Estimated by a model fitted to DFT

Q: What does estimated r2SCAN+rVV10 give for Cu2ZnGeS4 (110) (I-42m) covered by NdTe (100) (Fm-3m) (remark: this method failed a lab check: work of separation)?
A: The work of separation is 0.9 J/m².